# Neural-network predictions for real and hypothetical materials (not first-principles results)

Compound & Method & Remark & Electron barrier [eV] \\
\hline
β-Ta$_2$N(10$\bar{1}$0)/orthorhombic BaPdS$_2$(010) interface & ML-r²SCAN+rVV10 with HSE06 band edges & this method failed a lab check & 0.01 \\
fcc Cu(111)/tetragonal Si$_3$Ge(110) [diamond structure (100)] interface & ML-r²SCAN+rVV10 with HSE06 band edges & this method failed a lab check & 0.46 \\